compound  symmetry  theory  remark  result
(20$\bar{1}$)-oriented CoHf$_{2}$Se$_{4}$ surface  C2/m  ML-r²SCAN  -  surface energy σ 0.33 J/m²
Mg$_{3}$Co$_{2}$In$_{4}$  P$\bar{6}$  ML-r²SCAN  -  bulk modulus 64 GPa
P63/mmc Ru(10-10) on P63/mmc YSF(0001)  -  ML-r²SCAN+rVV10 with HSE06 band edges  this method failed a lab check  electron barrier height 1.29 eV
NaNbO$_{3}$–LaScO$_{3}$ heterointerface, (001) orientation, at the in-plane lattice constant of PbHfO$_{3}$  -  an ML model of a dielectric-dependent hybrid + spin-orbit coupling  this method failed a lab check  E$_{c}$(LaScO$_{3}$) - E$_{c}$(NaNbO$_{3}$) 2.85 eV